These calculated values have been blurred a little, so none is exact

cubic yttria in Ia-3, complex formed by oxygen-site fluorine and oxygen-site nitrogen (FO–NO) / approximate hybrid DFT (HSE06) / transition level above valence band (+1/0) 2.01 eV
4H-silicon carbide in P63mc, complex formed by silicon on the carbon site and silicon-site vanadium / approximate hybrid DFT (HSE06) / transition level below conduction band (+2/+1) 1.7 eV
wurtzite gallium nitride, complex formed by gallium-site cadmium and a gallium-site vacancy (CdGa–VGa) / approximate hybrid DFT (HSE06) (remark: Cd_Ga–v_Ga(0) can rearrange into a lower defect; the host may rearrange around Cd_Ga–v_Ga(0); Cd_Ga–v_Ga can rearrange into a lower defect) / binding energy (positive if they attract) (Fermi level at mid-gap) 0.03 eV
monoclinic hafnia, complex formed by hafnium-site titanium and a hafnium-site vacancy (TiHf–VHf) / approximate hybrid DFT (HSE06) (remark: Ti_Hf–v_Hf(-4) may not be converged; some electrons of Ti_Hf–v_Hf(-5) may be the host's own; Ti_Hf–v_Hf(-5) may not be converged; Ti_Hf–v_Hf can rearrange into a lower defect) / transition level above valence band (-4/-5) 4.74 eV
sinoite (disilicon dinitride oxide), complex formed by silicon-site boron and nitrogen on the oxygen site (BSi–NO) / approximate hybrid DFT (HSE06) / binding energy (positive if they attract) (B_Si(+1) + N_O(+1) → B_Si–N_O(+2)) 1.96 eV
ordered Hf0.5Zr0.5O2 in Pc, complex formed by hafnium-site strontium and hafnium-site tungsten (SrHf–WHf), an ordered alloy / approximate hybrid DFT (HSE06) / binding energy (positive if they attract) (Sr_Hf(-2) + W_Hf(-1) → Sr_Hf–W_Hf(-3)) -0.18 eV
zinc blende gallium arsenide in F-43m, complex formed by arsenic-site nitrogen and gallium-site tin (NAs–SnGa) / approximate hybrid DFT (HSE06) / binding energy (positive if they attract) (N_As(0) + Sn_Ga(+1) + e⁻ → N_As–Sn_Ga(0)) 0.12 eV
HfSiO4 in I41/amd, N on O's site next to a vacancy of O / approximate hybrid DFT (HSE06) / transition level above valence band (+1/-1) 4.09 eV